# Neural-network predictions for real and hypothetical materials (not calculations)

We ran ML-r2SCAN+rVV10 on ZrIr3(110) deposited on Ag(111) (remark: this method failed a lab check) and found that its work of interfacial separation is 3.10 J/m^2. When BiBa2NbO6 in P3 is calculated with ML-r2SCAN, the estimated energy band gap is 2.73 eV. When KBa6Al6GaO17 in Pnma is calculated with ML-DD-r2SCANH with spin-orbit coupling, the estimated energy band gap is 6.90 eV. We ran ML-r2SCAN+rVV10 on CdPd2Te6 in R-3 and found that its estimated energy band gap is 0.00 eV. When amorphous Si0.7Zn0.3O1.7 on InGaAs2 is calculated with ML-r2SCAN with hybrid band edges (remark: a learned potential made the glass; this method failed a lab check), the conduction-band edge of Si0.7Zn0.3O1.7 above that of InGaAs2 is 3.22 eV. We ran ML-r2SCAN+D3 on melt-quenched amorphous gallium-germanium-arsenic-tellurium-selenium (20 at.% Ga, 10 at.% Ge, 24 at.% As, 18 at.% Te and 28 at.% Se) (remark: a learned potential made the glass) and found that its estimated band gap excluding tail states is 1.41 eV. When the In0.375Ga0.625As–In0.125Ga0.875As0.25P0.75 heterointerface, (001) orientation, at the in-plane lattice constant of InP is calculated with ML-HSE06 + SOC (remark: this method failed a lab check), the conduction-band edge of In0.125Ga0.875As0.25P0.75 above that of In0.375Ga0.625As is 0.45 eV. When Ga21CoRuS16 in P-6 is calculated with ML-r2SCAN+rVV10, the bulk modulus B is 63 GPa. We ran ML-HSE06 + SOC on the In0.3125Al0.6875As0.5625P0.4375–AlAs0.5625Sb0.4375 heterointerface, (110) orientation, at the in-plane lattice constant of MgS0.5Te0.5 (remark: this method failed a lab check) and found that its conduction-band edge of AlAs0.5625Sb0.4375 above that of In0.3125Al0.6875As0.5625P0.4375 is 0.41 eV. When the (11-20) facet of Al2Si in P-62m is calculated with ML-r2SCAN, the workfunction is 4.19 eV. We ran ML-DD-r2SCANH with spin-orbit coupling on LuHgAsSe in P21/c and found that its estimated energy band gap is 1.14 eV. When melt-quenched amorphous Si-Sr-Ti-O (cation ratio Si:Sr:Ti = 72:18:10) is calculated with ML-r2SCAN (remark: a learned potential made the glass), the dielectric constant κ (static) is 6.59. We ran ML-r2SCAN+rVV10 on MnCoAs2 in P-6m2 and found that its formation energy from the elements is -0.29 eV atom⁻¹. When amorphous Al59Si41 oxynitride with 27% N is calculated with ML-r2SCAN (remark: a learned potential made the glass), the estimated energy gap including band tails is 3.47 eV. We ran ML-r2SCAN on Ba6Ru3O12I2 in P-3m1 and found that its m_e* is 7.2 m0. When Cu2RuF8 in P-4m2 is calculated with ML-r2SCAN, the estimated energy band gap is 0.39 eV.